The ML-estimated melting point of Y₆In₁₀NiO₂₅ equals 1900 K.
The reference value for the ML-estimated Debye characteristic temperature of SnH is 280 kelvin.
pretty sure the ML-estimated Debye temperature of Fe₂S₆Te is 380 kelvins
The ML-estimated incompressibility of HfSi₆Rh₄ is of order 241 gigapascals.